{"compound": "Zn4Sc(001) surface", "space_group": "I4/mmm", "method": "ML-r2SCAN", "adsorption energy of O by r2SCAN [eV]": -0.95}
{"compound": "amorphous lanthanum silicon aluminum titanium oxynitride (La0.45Si0.3Al0.18Ti0.07O1.064N0.414)", "method": "ML-r2SCAN", "remark": "a learned potential made the glass", "predicted gap with tail states [eV]": 2.85}